| compound | space group | method | shear modulus [GPa] |
|---|---|---|---|
| In5Y2S8 | I4/mmm | ML-r²SCAN+rVV10 | 27.2 |
| Ac2Sm4CrFe4O6 | P-3m1 | ML-r2SCAN | 57 |
| Ta2Ru3Zn2 | I4/mmm | ML-r2SCAN | 97 |
| Co4Rh5Pt | P-3m1 | ML-r2SCAN | 110 |
| Rb2Ag5Cd5 | Pmmm | ML-r2SCAN | 16.3 |
| Zr4AsSe3 | Cmmm | ML-r2SCAN | 48.7 |
| Tl5Zn3Ru2Rh6 | P3_221 | ML-r2SCAN | 39.6 |
| CsK3CdF6 | Pm | ML-r2SCAN | 15.2 |
| RbPtO2 | P-1 | ML-r²SCAN+U | 17.6 |
| Na4Al2Ti5Nb4O25 | P1 | ML-r2SCAN | 62 |
| In2C | I-4m2 | ML-r2SCAN | 29.1 |
| Hf4SeS | P4mm | ML-PBEsol | 56 |